Estimates for ideal, clean interfaces

We ran surrogate r²SCAN+rVV10 on orthorhombic RuAl$_2$(001) covered by cubic GaAs(100) and found that its interface separation energy is 1.71 J/m^2.
When hexagonal BN(0001) covered by tetragonal AuBr(001) is calculated with surrogate r²SCAN+rVV10, the interface separation energy is 0.24 J/m^2.
When orthorhombic Rb$_2$S$_5$(001) covered by cubic TiC(100) is calculated with surrogate r²SCAN+rVV10 (remark: this method failed a lab check: work of separation), the interface separation energy is 0.64 J/m^2.
When HfO$_2$(010) (Pbca) covered by orthorhombic Y$_3$Ge$_5$(010) is calculated with surrogate r²SCAN+rVV10 (remark: this method failed a lab check: work of separation), the interface separation energy is 1.91 J/m^2.
We ran surrogate r²SCAN+rVV10 on tetragonal Sm$_2$O$_2$Te(103) covered by monoclinic Ga$_4$GeO$_8$(20$\bar{1}$) and found that its interface separation energy is 0.9 J/m^2.
When rhombohedral MoS$_2$(0001) covered by hexagonal Cr$_2$AlC(0001) is calculated with surrogate r²SCAN+rVV10 (remark: this method failed a lab check: work of separation), the interface separation energy is 1.87 J/m^2.
When trigonal Mg$_3$Sb$_2$(10$\bar{1}$1) covered by tetragonal CuAlTe$_2$(001) is calculated with surrogate r²SCAN+rVV10, the interface separation energy is 0.35 J/m^2.
When P63/mmc BaAgP(0001) on R-3m Bi2Te2Se(0001) is calculated with surrogate r²SCAN+rVV10, the interface separation energy is 0.75 J/m^2.
When orthorhombic Y$_3$TaO$_7$(110) covered by hexagonal Dy(10$\bar{1}$1) is calculated with surrogate r²SCAN+rVV10 (remark: this method failed a lab check: work of separation), the interface separation energy is 2.13 J/m^2.
We ran surrogate r²SCAN+rVV10 on orthorhombic SrNbO$_3$(100) covered by cubic Co$_2$MnGe(110) and found that its interface separation energy is 2.73 J/m^2.
We ran surrogate r²SCAN+rVV10 on Ni(111) in contact with Ti$_2$N(110) (anti-rutile type) (remark: this method has passed no lab check, and failed one on pairs that react) and found that its work of interfacial separation per unit area is 3.87 J/m^2.
We ran surrogate r²SCAN+rVV10 on cubic Ni$_3$Si(111) covered by tetragonal Mo$_3$B$_2$(110) and found that its interface separation energy is 5.28 J/m^2.
When cubic Li(111) covered by tetragonal CoGa$_3$(111) is calculated with surrogate r²SCAN+rVV10, the interface separation energy is 1.99 J/m^2.
We ran surrogate r²SCAN+rVV10 on I4/mcm Mo2B(211) on Pmmn Ag3Sn(100) and found that its interface separation energy is 2.73 J/m^2.
When rhombohedral InBO$_3$(10$\bar{1}$4) covered by cubic C(100) is calculated with surrogate r²SCAN+rVV10, the interface separation energy is 1.9 J/m^2.
When R-3c LaCuO3(11-20) on P63/mmc Nb2GaC(0001) is calculated with surrogate r²SCAN+rVV10, the interface separation energy is 6.19 J/m^2.
When tetragonal Gd$_2$BiO$_2$(103) covered by rhombohedral Bi(0001) is calculated with surrogate r²SCAN+rVV10, the interface separation energy is 0.57 J/m^2.
When TiO$_2$(101) (I4$_1$/amd) covered by tetragonal PbTiO$_3$(100) is calculated with surrogate r²SCAN+rVV10, the interface separation energy is 0.99 J/m^2.
When W(100) (Im$\bar{3}$m) covered by cubic Ir(100) is calculated with surrogate r²SCAN+rVV10, the interface separation energy is 6.64 J/m^2.
We ran surrogate r²SCAN+rVV10 on rhombohedral TlBiTe$_2$(0001) covered by hexagonal Ru(0001) (remark: this method failed a lab check: work of separation) and found that its interface separation energy is 0.98 J/m^2.
When tetragonal ZnAl$_2$Te$_4$(100) covered by cubic Co$_2$MnAl(110) is calculated with surrogate r²SCAN+rVV10 (remark: this method failed a lab check: work of separation), the interface separation energy is 1.15 J/m^2.
When orthorhombic BaSiO$_3$(001) covered by hexagonal Ti$_2$GaC(0001) is calculated with surrogate r²SCAN+rVV10 (remark: this method failed a lab check: work of separation), the interface separation energy is 1.09 J/m^2.
We ran surrogate r²SCAN+rVV10 on hexagonal Cr$_2$AlC(10$\bar{1}$0) covered by cubic Co(110) and found that its interface separation energy is 2.61 J/m^2.
We ran surrogate r²SCAN+rVV10 on Ir(111) in contact with Al$_2$SiO$_5$(001) (andalusite type) (remark: this method failed a lab check: a work of adhesion's change between two substrates) and found that its work of interfacial separation per unit area is 1.11 J/m^2.